Estimates, from a fitted model

# ML-estimated static dielectric constant; ML-estimated bulk modulus [gigapascals]; ML-estimated shear modulus [GPa]; ML-estimated energy gap [eV]; ML-estimated melting temperature T_m [K]
GeMo2H4O10, 7.6 38 20.7 3.7 710
Lu0.75Y0.25F3, 9.4 100 47.9 10.0 1400
LaBa4Nd3O10, 27.4 90 43.6 4.5 2100
La3HoZn4O10, 20.9 130 58 4.0 1900
PbTi0.3Hf0.7O3, 167 110 48.7 3.7 1600
Pr4PBrO8, 14.2 110 47.0 4.9 2100
La3NdBa4O10, 29.3 90 41.6 4.5 2100
Sr2CdSi2O7, 9.2 100 45.1 5.4 1800
AlSi, 22.3 80 47.2 0.79 960
TiSi3O8, 7.2 65 46.5 4.7 1400
VZnBiO5, 15.8 63 31.5 2.5 1200
MgCa2N2 (Cmc21, orthorhombic), 14.4 80 49.2 2.6 1600
NdGdO3, 24.8 140 68 5.3 2400
Mg0.74Fe0.26O, 11.7 160 102 3.4 2300
NaO4SrV, 10.0 63 33.0 3.7 1500
TaMnDyS6, 20.3 59 30.9 0.9 1400
CrYBaO4, 16.0 130 77 2.8 2300
BaK2SiO4, 10.1 56 24.5 5.7 1600
BiAsTeS2, 91 39 18.0 0.60 820
Li0.5Co0.5H4Mn4AsO5, 11.7 74 33.9 2.5 1200
CuSr2Ge2O7 (P-421m, tetragonal), 8.9 90 36.6 3.0 1700
Se4P2O13, 8.1 33 22.2 4.9 690
LaSr2SbO6, 17.8 130 59 4.0 2300
MnBaSe3, 16.4 41 18.2 0.8 1300